Calculated results with some random noise added

Task: estimate the approximate DFT (r2SCAN) result for migration of the Sc_Al–V_Al pair in corundum alumina (R-3c) (-3 charge state).
Answer: migration barrier for 3D diffusion 2.26 eV

Task: estimate the approximate DFT (r2SCAN) result for interstitial ruthenium (Ru_i) diffusion in bixbyite scandium oxide (Ia-3) (+2 charge state) (remark: At the highest saddle the closed shell isn't the lowest electronic state; If the spin changes on the way, to 2 unpaired electrons, the barrier in r2SCAN could be as low as 3.01 eV; If the spin changes on the way, to 2 unpaired electrons, the barrier in HSE06 could be as low as 3.08 eV).
Answer: migration barrier for 3D diffusion 3.27 eV